Approximate values from a learned model for materials that may not exist:

formula & symmetry & method & estimated band gap [eV] \\
\hline
CsKTeO3 & P-3m1 & ML-r²SCAN & 3.99 \\
YRhPd$_{6}$ & P4/mmm & ML-r²SCAN & 0.00 \\
CsRb$_{3}$Fe$_{4}$O$_{8}$ & I4/m & ML-GGA-PBEsol & 1.45 \\
Mn$_{2}$Sb$_{2}$O$_{7}$ & Fd$\bar{3}$m & ML-r²SCAN & 0.33 \\